Machine-learning estimates, not calculations

crystal & theory & remark & ideal work of separation (W$_{sep}$) [J/m2] \\
\hline
Ti$_5$Te$_4$(100) with a MgPd(110) overlayer & ML-predicted r2SCAN+rVV10 & - & 0.81 \\
R-3c AlF3(10-11) on I-42d SiO2(101) & ML-predicted r2SCAN+rVV10 & - & 2.18 \\
YPt$_3$(111) with a Ti$_2$AlN(0001) overlayer & ML-predicted r2SCAN+rVV10 & - & 5.31 \\
TmAu(100) with a Zr(10$\bar{1}$1) overlayer & ML-predicted r2SCAN+rVV10 & - & 3.17 \\
P21 Te2O5(10-1) on Fm-3m Mg2Sn(111) & ML-predicted r2SCAN+rVV10 & - & 2.43 \\
C2/m CuAl(10-1) on Im-3m Cr(100) & ML-predicted r2SCAN+rVV10 & - & 3.18 \\
NbSi$_2$(10$\bar{1}$0) with a FePt(101) overlayer & ML-predicted r2SCAN+rVV10 & - & 3.63 \\
NaErS$_2$(0001) with a KrF$_2$(101) overlayer & ML-predicted r2SCAN+rVV10 & - & 0.66 \\
Mo$_3$Ga(110) with a Sr$_2$Nb$_5$O$_9$(001) overlayer & ML-predicted r2SCAN+rVV10 & - & 2.55 \\
HfRu(100) with an YGe$_3$(010) overlayer & ML-predicted r2SCAN+rVV10 & - & 4.41 \\
TlF(100) with a TiSe(10$\bar{1}$0) overlayer & ML-predicted r2SCAN+rVV10 & this method failed a lab check: work of separation & 0.23 \\
PdCoO$_2$(0001) with a Nb$_3$Te(110) overlayer & ML-predicted r2SCAN+rVV10 & - & 5.72 \\